Rough figures, taken from calculations and perturbed at random

Task: estimate the approximate HSE06 result for the Ca_La-N_O complex in rhombohedral LaAlO3 (R-3c).
Answer: E_C − ε(+3/+2) 3.69 eV

Task: estimate the approximate HSE06 result for substitutional C on the N site next to P on the Si sublattice in β-Si3N4.
Answer: charge transition level (+1/0) below the conduction band minimum 4.34 eV

Task: estimate the approximate HSE06 result for a nearest-neighbor pair of Ca substituting for Al and C at an Al site in α-Al2O3 (remark: the host may rearrange around C_Al–Ca_Al(+2)).
Answer: CBM-referenced depth of ε(+3/+2) 8.4 eV

Task: estimate the approximate HSE06 result for a vacancy left by a missing Zr atom paired with substitutional Nb on the Zr site at nearest-neighbour distance in m-ZrO2 (remark: the host may rearrange around Nb_Zr–v_Zr(0)).
Answer: energy of the 0/-3 transition below the conduction band bottom 3.55 eV

Q: What does approximate HSE06 give for a V_O vacancy in cubic Y2O3 (Ia-3)?
A: The depth of the 0/-1 level below the CBM is 0.45 eV.

Q: What does approximate HSE06 give for zinc replacing an aluminum atom paired with the aluminum vacancy in wurtzite AlN (remark: Zn_Al–v_Al can rearrange into a lower defect)?
A: The energy of the 0/-1 transition below the conduction band bottom is 4.34 eV.

Task: estimate the approximate HSE06 result for the 1NN complex of Si at a site normally held by Ga with the Si_Ga substitutional defect in zinc-blende GaAs (F-43m) (remark: at or just beyond a band edge in HSE06).
Answer: energy of the +2/+1 transition below the conduction band bottom -0.07 eV

Q: What does approximate HSE06 give for the Li_Ga-Zn_Ga pair in wurtzite GaN (remark: the host may rearrange around Li_Ga–Zn_Ga(0))?
A: The E_C − ε(0/-1) is 2.15 eV.

Task: estimate the approximate HSE06 result for Mo occupying one In site and a single C atom replacing O on neighbouring sites in bixbyite In2O3 (remark: a level of C_O–Mo_In may be missing).
Answer: ε(+3/+1) measured down from the conduction band edge 0.72 eV

Q: What does approximate HSE06 give for the V_O-H_i complex in beta-Ga2O3 (C2/m) (remark: the atom fills the vacancy; at or just beyond a band edge in HSE06)?
A: The +1/-1 transition level relative to the CBM (downward) is -0.45 eV.